Q: What does ML-r2SCAN meta-GGA give for KSb4F13 [I4/m]?
A: The conduction-band effective mass is 1.87 m₀.

Task: estimate the ML-r²SCAN+rVV10 result for C14H14CuN4O6 [P31, No. 144].
Answer: conduction-band effective mass 29 m₀

Q: What does ML-r²SCAN+rVV10 give for Si2H2As4O3 [P21/c]?
A: The conduction-band effective mass is 0.84 m₀.

Task: estimate the ML-r²SCAN+rVV10 result for AgC3N2H6S [P-1, No. 2].
Answer: conduction-band effective mass 1.23 m₀